Estimated by a model fitted to DFT

formula & functional & remark & ideal work of separation [J m-2] \\
\hline
Pbam Ru5Si3(110) on Fm-3m Ca(110) & ML-estimated r²SCAN+rVV10 & - & 3 \\
zirconium digermanide (010) covered by ditantalum nitride (0001) & ML-estimated r²SCAN+rVV10 & - & 4.81 \\
tin dioxide (101) covered by RuGa$_{2}$(010) & ML-estimated r²SCAN+rVV10 & - & 1.72 \\
PdCoO$_{2}$(01-12) covered by BaAg$_{2}$(112) & ML-estimated r²SCAN+rVV10 & - & 1.88 \\
Pnma Co2Si(101) on P4/mmm MnAl(001) & ML-estimated r²SCAN+rVV10 & - & 4.38 \\
orthorhombic bismuth vanadate (010) covered by bismuth oxide (010) & ML-estimated r²SCAN+rVV10 & - & 0.45 \\
YCuS$_{2}$(100) covered by gold(111) & ML-estimated r²SCAN+rVV10 & this method failed a lab check: work of separation & 0.83 \\
I4/mmm TaNi2(001) on I4/mmm WSi2(110) & ML-estimated r²SCAN+rVV10 & - & 4.65 \\
aluminum arsenide (110) covered by iridium(100) & ML-estimated r²SCAN+rVV10 & this method failed a lab check: work of separation & 4 \\
cubic carbon(111) covered by uranyl fluoride (0001) & ML-estimated r²SCAN+rVV10 & - & 1.09 \\
osmium(10-10) covered by copper diselenide (101) & ML-estimated r²SCAN+rVV10 & - & 3.06 \\
yttrium tetraboride (100) covered by VNi$_{3}$(101) & ML-estimated r²SCAN+rVV10 & - & 3.65 \\